Compound & Space group & Theory & Remark & Result \\
\hline
trigonal Nb3TeICl6 & No. 156 & ML-r2SCAN+rVV10 & - & hole effective mass 7.7 m_e \\
tetragonal CuCo2GaS4(102) slab & No. 121 & ML-r²SCAN & - & IP 5.48 eV \\
orthorhombic Cr16Te31 & No. 40 & ML-r²SCAN & - & bulk modulus B 30.7 GPa \\
rhombohedral Sc3Si5 & No. 166 & ML-r²SCAN & - & formation energy from the elements -0.57 eV/atom \\
melt-quenched amorphous Sr0.42Si0.32Ta0.26OxNy (N/(N+O) = 0.16) & - & ML-r²SCAN & a learned potential made the glass & ΔE_form -2.81 eV/atom \\
monoclinic Rb2NaUTe4(102) slab & No. 10 & ML-r2SCAN+rVV10 & - & IP 4.15 eV \\
TlSi3Au12 & Cmmm & ML-r2SCAN, quasi-harmonic to first order & - & direction-averaged linear expansion coefficient αL(300 K) computed with the r2SCAN functional 18.0 ×10⁻⁶ K⁻¹ \\
In0.5Al0.125Ga0.375As/InxGa1−xSb (x = 0.125) heterostructure, pseudomorphic on GaSb(001) & - & ML-HSE06 with spin–orbit coupling & this method failed a lab check & electron barrier from In0.5Al0.125Ga0.375As into In0.125Ga0.875Sb 0.62 eV \\